Machine-learning estimates, not calculations

ML-HSE06 hybrid DFT run on Si2N2O (Cmc21), C on Si's site next to Sr on Si's site (remark: shallow levels aren't counted) finished: trap level Et − Ev (-1/-2) = 2.8 eV
ML-estimated HSE06 hybrid DFT run on wurtzite ZnO (P63mc), Re on Zn's site next to interstitial Ni (remark: shallow levels aren't counted) finished: trap level Et − Ev (+4/+3) = 0.36 eV
estimated HSE06 hybrid DFT run on zincblende gallium arsenide (F-43m, No. 216), tellurium incorporated on the arsenic sublattice complexed with potassium incorporated on the gallium sublattice (remark: shallow levels aren't counted) finished: trap level Et − Ev (0/-1) = 0.31 eV
surrogate HSE06 hybrid DFT run on zincblende aluminum arsenide, strontium incorporated on the aluminum sublattice complexed with gallium incorporated on the arsenic sublattice (remark: shallow levels aren't counted) finished: trap level Et − Ev (+2/+1) = 0.08 eV
ML-predicted HSE06 hybrid DFT run on quartz (silica) (P3221, No. 154), fluorine incorporated on the oxygen sublattice complexed with arsenic incorporated on the oxygen sublattice (remark: shallow levels aren't counted) finished: trap level Et − Ev (+3/+2) = 0.26 eV
ML-estimated HSE06 hybrid DFT run on cubic indium oxide, interstitial carbon complexed with boron incorporated on the indium sublattice (remark: shallow levels aren't counted) finished: trap level Et − Ev (+4/+2) = 1.7 eV
surrogate HSE06 hybrid DFT run on diamond cubic Si (Fd-3m), Mg on Si's site next to interstitial Cu (remark: shallow levels aren't counted) finished: trap level Et − Ev (0/-1) = 0.42 eV
ML-HSE06 hybrid DFT run on diamond-cubic germanium, antimony at a substitutional site complexed with carbon at a substitutional site (remark: shallow levels aren't counted) finished: trap level Et − Ev (0/-1) = 0.67 eV
ML-predicted HSE06 hybrid DFT run on cubic calcium fluoride, titanium incorporated on the calcium sublattice complexed with silicon incorporated on the calcium sublattice (remark: shallow levels aren't counted) finished: trap level Et − Ev (-2/-3) = 9.33 eV
ML-predicted HSE06 hybrid DFT run on beta-Ga2O3 (C2/m), Se on O's site next to interstitial K (remark: shallow levels aren't counted) finished: trap level Et − Ev (+3/+1) = 1.14 eV
ML-estimated HSE06 hybrid DFT run on rhombohedral LaAlO3 (R-3c), Ag on Al's site next to Ti on Al's site (remark: shallow levels aren't counted) finished: trap level Et − Ev (0/-1) = 1.32 eV
estimated HSE06 hybrid DFT run on wurtzite BeO (P63mc), Be on O's site next to Si on Be's site (remark: shallow levels aren't counted) finished: trap level Et − Ev (+4/+2) = 2.31 eV
estimated HSE06 hybrid DFT run on CuAu-I ordered InGaAs2 (P-4m2, No. 115), tellurium incorporated on the arsenic sublattice complexed with fluorine incorporated on the arsenic sublattice, an ordered alloy (remark: shallow levels aren't counted) finished: trap level Et − Ev (+3/+1) = 0.09 eV
estimated HSE06 hybrid DFT run on zirconium silicate (ZrSiO4) (I41/amd, No. 141), lanthanum incorporated on the zirconium sublattice complexed with carbon incorporated on the oxygen sublattice (remark: shallow levels aren't counted) finished: trap level Et − Ev (-2/-3) = 4.38 eV
ML-predicted HSE06 hybrid DFT run on HfZrO4 (Pc), N on O's site next to Ta on Zr's site, an ordered alloy (remark: shallow levels aren't counted) finished: trap level Et − Ev (-1/-2) = 5.24 eV
ML-HSE06 hybrid DFT run on monoclinic ZrO2 (P21/c), Cu on Zr's site next to La on Zr's site (remark: shallow levels aren't counted) finished: trap level Et − Ev (+1/0) = 0.43 eV
ML-predicted HSE06 hybrid DFT run on HfO2 (Pca21), Te on O's site next to W on Hf's site (remark: shallow levels aren't counted) finished: trap level Et − Ev (+1/0) = 3.5 eV
ML-predicted HSE06 hybrid DFT run on zinc-blende SiGe (F-43m), Ga on Si's site next to I on Ge's site, an ordered alloy (remark: shallow levels aren't counted) finished: trap level Et − Ev (+1/0) = 0.85 eV
surrogate HSE06 hybrid DFT run on zincblende zinc sulfide (F-43m, No. 216), interstitial fluorine complexed with carbon incorporated on the sulfur sublattice (remark: shallow levels aren't counted) finished: trap level Et − Ev (0/-1) = 1.29 eV
estimated HSE06 hybrid DFT run on rutile tin dioxide (P42/mnm, No. 136), tungsten incorporated on the tin sublattice complexed with manganese incorporated on the tin sublattice (remark: shallow levels aren't counted) finished: trap level Et − Ev (+1/0) = 2.59 eV
ML-HSE06 hybrid DFT run on wurtzite GaN (P63mc), Hf on Ga's site next to interstitial C (remark: shallow levels aren't counted) finished: trap level Et − Ev (+1/0) = 2.24 eV
ML-HSE06 hybrid DFT run on molybdenite (molybdenum disulfide) (P63/mmc, No. 194), molybdenum vacancy complexed with lanthanum incorporated on the molybdenum sublattice (remark: shallow levels aren't counted) finished: trap level Et − Ev (-2/-3) = 1.33 eV
ML-predicted HSE06 hybrid DFT run on InGaZnO4 (P2/m), Ag on In's site next to Mg on Zn's site, an ordered alloy (remark: shallow levels aren't counted) finished: trap level Et − Ev (-1/-2) = 1.4 eV
estimated HSE06 hybrid DFT run on 4H-silicon carbide (P63mc, No. 186), interstitial nitrogen complexed with iodine incorporated on the carbon sublattice (remark: shallow levels aren't counted) finished: trap level Et − Ev (0/-1) = 3.09 eV
surrogate HSE06 hybrid DFT run on alpha-tin monoxide, phosphorus incorporated on the oxygen sublattice complexed with potassium incorporated on the tin sublattice (remark: shallow levels aren't counted) finished: trap level Et − Ev (+1/0) = 0.32 eV
ML-predicted HSE06 hybrid DFT run on carbon (C) (Fd-3m, No. 227), selenium at a substitutional site complexed with palladium at a substitutional site (remark: shallow levels aren't counted) finished: trap level Et − Ev (0/-1) = 4.29 eV
ML-estimated HSE06 hybrid DFT run on hexagonal boron nitride, magnesium incorporated on the boron sublattice complexed with carbon incorporated on the nitrogen sublattice (remark: shallow levels aren't counted) finished: trap level Et − Ev (-1/-2) = 4.22 eV
ML-predicted HSE06 hybrid DFT run on α-Al2O3 (R-3c), interstitial O next to interstitial vanadium (V, which isn't a vacancy) (remark: shallow levels aren't counted) finished: trap level Et − Ev (-1/-2) = 7.21 eV
ML-estimated HSE06 hybrid DFT run on hexagonal lanthanum oxide (P-3m1, No. 164), interstitial copper complexed with carbon incorporated on the oxygen sublattice (remark: shallow levels aren't counted) finished: trap level Et − Ev (+3/+1) = 2.8 eV
estimated HSE06 hybrid DFT run on rocksalt magnesium oxide, interstitial fluorine complexed with selenium incorporated on the oxygen sublattice (remark: shallow levels aren't counted) finished: trap level Et − Ev (+1/-1) = 1.99 eV
ML-estimated HSE06 hybrid DFT run on 2H-tungsten diselenide, magnesium incorporated on the tungsten sublattice complexed with barium incorporated on the tungsten sublattice (remark: shallow levels aren't counted) finished: trap level Et − Ev (-1/-2) = 0.9 eV
estimated HSE06 hybrid DFT run on wurtzite aluminum nitride (P63mc, No. 186), yttrium incorporated on the aluminum sublattice complexed with arsenic incorporated on the nitrogen sublattice (remark: shallow levels aren't counted) finished: trap level Et − Ev (+4/+3) = 0.26 eV